Estimates for ideal, clean interfaces

When an IrO2(100)/HfB2(0001) stack is calculated with ML-predicted r²SCAN+rVV10, the work per unit area to separate the interface into two free surfaces is 6.13 J m-2.

We ran ML-predicted r²SCAN+rVV10 on a Rb2O(111)/K2MgH4(001) stack and found that its work per unit area to separate the interface into two free surfaces is 0.23 J m-2.

When Cd(0001) on Y2Si2O7(110) (thortveitite structure) is calculated with ML-predicted r²SCAN+rVV10 (remark: this method failed a lab check: a work of adhesion's change between two substrates), the reversible work per unit area to separate the interface into two free surfaces is 0.56 J m-2.

We ran ML-predicted r²SCAN+rVV10 on a ThNi2(0001)/Pt2Ge3(001) stack and found that its work per unit area to separate the interface into two free surfaces is 3.37 J m-2.

When Ce(111) bonded to LaScO3(001) is calculated with ML-predicted r²SCAN+rVV10 (remark: this method failed a lab check: a work of adhesion's change between two substrates), the reversible work per unit area to separate the interface into two free surfaces is 1.71 J m-2.

When In(101) bonded to corundum-type In2O3(11−20) is calculated with ML-predicted r²SCAN+rVV10 (remark: this method failed a lab check: a work of adhesion's change between two substrates), the reversible work per unit area to separate the interface into two free surfaces is 1.04 J m-2.

We ran ML-predicted r²SCAN+rVV10 on a CdSnAs2(100)/LiBr(100) stack and found that its work per unit area to separate the interface into two free surfaces is 0.19 J m-2.

We ran ML-predicted r²SCAN+rVV10 on a GeSb2Te4(0001)/CaCrO4(100) stack and found that its work per unit area to separate the interface into two free surfaces is 0.32 J m-2.

We ran ML-predicted r²SCAN+rVV10 on a Nb3Te4(10-10)/GdGaO3(001) stack (remark: this method failed a lab check: work of separation) and found that its work per unit area to separate the interface into two free surfaces is 1.25 J m-2.

We ran ML-predicted r²SCAN+rVV10 on an Yb(110)/CaCd2Sb2(01-11) stack (remark: this method failed a lab check: work of separation) and found that its work per unit area to separate the interface into two free surfaces is 1.66 J m-2.

We ran ML-predicted r²SCAN+rVV10 on Mo(110) bonded to WO3(001) (remark: this method failed a lab check: a work of adhesion's change between two substrates) and found that its reversible work per unit area to separate the interface into two free surfaces is 1.96 J m-2.

When an In(110)/CaAg(111) stack is calculated with ML-predicted r²SCAN+rVV10, the work per unit area to separate the interface into two free surfaces is 1.49 J m-2.

When a Hf3Al3C5(0001)/YScO3(001) stack is calculated with ML-predicted r²SCAN+rVV10 (remark: this method failed a lab check: work of separation), the work per unit area to separate the interface into two free surfaces is 2.73 J m-2.

We ran ML-predicted r²SCAN+rVV10 on an InBr(010)/La2SiO5(010) stack and found that its work per unit area to separate the interface into two free surfaces is 0.58 J m-2.

When Cmcm Hf3AlN(001) on Pnnm Pd2B(101) is calculated with ML-predicted r²SCAN+rVV10, the work per unit area to separate the interface into two free surfaces is 3.66 J m-2.

We ran ML-predicted r²SCAN+rVV10 on a PrMg(100)/Pt2B(0001) stack and found that its work per unit area to separate the interface into two free surfaces is 3.56 J m-2.

We ran ML-predicted r²SCAN+rVV10 on Fd-3m LiZn(111) on P-62m Pd2Si(0001) and found that its work per unit area to separate the interface into two free surfaces is 2.28 J m-2.

We ran ML-predicted r²SCAN+rVV10 on a KDyS2(0001)/ScVO4(100) stack and found that its work per unit area to separate the interface into two free surfaces is 0.33 J m-2.

We ran ML-predicted r²SCAN+rVV10 on a TaB2(0001)/LaRu2(110) stack and found that its work per unit area to separate the interface into two free surfaces is 4.91 J m-2.

We ran ML-predicted r²SCAN+rVV10 on a NiS(02-21)/Ag2SiO3(001) stack (remark: this method failed a lab check: work of separation) and found that its work per unit area to separate the interface into two free surfaces is 0.99 J m-2.

When a CaCd2P2(10-11)/Cu2CdGeSe4(001) stack is calculated with ML-predicted r²SCAN+rVV10, the work per unit area to separate the interface into two free surfaces is 0.69 J m-2.

We ran ML-predicted r²SCAN+rVV10 on Fm-3m Co(100) on P63mc GaN(10-10) (remark: this method failed a lab check: work of separation) and found that its work per unit area to separate the interface into two free surfaces is 2.39 J m-2.

When a Nb2Se3(10-1)/BaBiO3(111) stack is calculated with ML-predicted r²SCAN+rVV10 (remark: this method failed a lab check: work of separation), the work per unit area to separate the interface into two free surfaces is 1.34 J m-2.

We ran ML-predicted r²SCAN+rVV10 on P63/mmc Os(10-11) on Fm-3m YN(100) (remark: this method failed a lab check: work of separation) and found that its work per unit area to separate the interface into two free surfaces is 2.21 J m-2.